# Neural-network predictions for materials that may not exist

ML-r2SCAN gives La2AlN3 (C2/c) a r2SCAN electronic dielectric constant of 7.28. ML-r²SCANh predicts that SnSiAs2 (P213, cubic) has an optical dielectric constant of 12.1. ML-r2SCAN gives K3NO4 (Pnma, orthorhombic) an optical dielectric constant of 2.39. ML-r2SCAN gives FeAlTeO6 (P-31c, trigonal) an optical dielectric constant of 4.70. ML-HSE06 gives HfTaFeCoAs2 (Pmn21, orthorhombic) an optical dielectric constant of 16.4. ML-r2SCAN gives Na2Mg5MnSnTe9 (C2/m, monoclinic) an optical dielectric constant of 9.5. ML-r2SCAN predicts that LiSc2S3Cl (P4332, cubic) has a r2SCAN electronic dielectric constant of 5.18. ML-r2SCAN predicts that KF (P63/mmc, hexagonal) has a r2SCAN electronic dielectric constant of 1.92. ML-r²SCAN and HSE06 predicts that Ca2CuO2Cl2 (I4/mmm, tetragonal) has an optical dielectric constant of 3.76. ML-r2SCAN gives Tl2SrO2 (R-3m, rhombohedral) a r2SCAN electronic dielectric constant of 6.29. ML-r2SCAN gives C2H7ClN4O4S (P-1) a r2SCAN electronic dielectric constant of 2.58. ML-HSE06, on the structure from r²SCAN+U gives Sc3MoO6 (R-3, rhombohedral) an optical dielectric constant of 4.41. ML-r²SCAN and r²SCAN+rVV10 gives LiIn5Se8 (F-43m, cubic) an optical dielectric constant of 8.0. ML-r2SCAN gives Ca31ZnO32 (Pm-3m, cubic) an optical dielectric constant of 3.46. ML-HSE06 gives Bi2SnO6 (P-31c, trigonal) an optical dielectric constant of 5.68. ML-r2SCAN predicts that Rb2AcReN4 (Pmn21, orthorhombic) has an optical dielectric constant of 4.41. ML-HSE06 predicts that BaSrYNbO6 (F-43m, cubic) has an optical dielectric constant of 4.11. ML-HSE06 predicts that LaYSeSO (P3) has an optical dielectric constant of 5.59. ML-r2SCAN predicts that Be4Ce3O10 (I4/mmm, tetragonal) has an optical dielectric constant of 5.75. ML-HSE06 gives Ti9SnO20 (C2/m, monoclinic) an optical dielectric constant of 5.71. ML-r2SCAN predicts that Ag6HgF8 (R-3, rhombohedral) has an optical dielectric constant of 4.07. ML-HSE06 gives SrBiSe2F (Pmn21, orthorhombic) an optical dielectric constant of 9.2. ML-r2SCAN predicts that TmAgO2 (P63/mmc, hexagonal) has an optical dielectric constant of 4.62. ML-r²SCANh predicts that AcBe6Al3O12 (P-1, triclinic) has an optical dielectric constant of 3.13. ML-HSE06 gives Ca3V2O8 (R-3m, rhombohedral) an optical dielectric constant of 3.59. ML-r2SCAN predicts that Tl8CaO5 (R-3m, rhombohedral) has an optical dielectric constant of 9.8. ML-r²SCAN+U and HSE06 predicts that Ca3W2O7 (Cc, monoclinic) has an optical dielectric constant of 5.26. ML-r2SCAN predicts that CaZn3Ge4O12 (R-3, rhombohedral) has a r2SCAN electronic dielectric constant of 3.87. ML-r²SCAN and r²SCAN+rVV10 gives CdAl3As3Se (R3m, rhombohedral) an optical dielectric constant of 7.84. ML-r2SCAN predicts that VNiSn (C2/c, monoclinic) has an optical dielectric constant of 25.7. ML-HSE06 gives Sr2Hg3Bi3Cl3O8 (I4/mmm, tetragonal) an optical dielectric constant of 4.72. ML-r2SCAN gives CeTh7O16 (C2/m, monoclinic) an optical dielectric constant of 4.87.